A fitted model's guesses.

compound  space group  method  result
V$_{3}$Zr$_{4}$Y$_{2}$As$_{3}$O$_{24}$  #119  ML-r2SCAN+U  spacing between the uppermost valence band and the next one of like spin 0.011 eV
GdCsSe$_{2}$  #166  ML-r2SCAN+rVV10 and r2SCAN  m* (hole polaron) 1.20 m₀